Output of a DFT surrogate for known or invented materials:

BaFeN2O8 [P2_1/c, no. 14], at a temperature of 300 K | ML-r²SCAN+U | isotopically pure lattice thermal conductivity: 0.97 W/(m K)
Cu3Ag2 [P4/nmm, no. 129], (001) facet | ML-r2SCAN | work function: 4.20 eV
hexagonal terbium(0001)/cubic gallium phosphide (111)B contact | ML-r²SCAN+rVV10 with HSE06 band edges (remark: this method failed a lab check; 4f levels left out) | electron barrier: 1.26 eV
Ca6V3Fe3O13 [Cmmm], (110) surface | ML-r2SCAN | work function: 2.75 eV
YRh2Sb [Fm-3m, no. 225], (110) facet | ML-RPBE | adsorption energy of OH by RPBE: -0.87 eV
HfZr2Au2N2 [R-3m, no. 166] | ML-r2SCAN | shear modulus: 64 GPa
TiAlCo6W2 [Cmmm, no. 65] | ML-r2SCAN | plasma frequency: 2.69 eV
monolayer SnO on Ir(110) | ML-r²SCAN+rVV10 | unrelaxed work of separation: 2.95 J/m²
BaPtH6 [R-3m, no. 166] | ML-r²SCAN0 | energy of formation: -0.53 eV per atom
Sb(0001) on BeAl2O4(101) (olivine structure) | ML-r²SCAN+rVV10 (remark: this method failed a lab check) | work of separation: 0.36 J/m²
Sc2Al3Bi [P-3m1, no. 164] | ML-r2SCAN | plasma frequency: 3.69 eV
W2Ni7Pd [C2/m, no. 12] | ML-r2SCAN | plasma frequency: 2.98 eV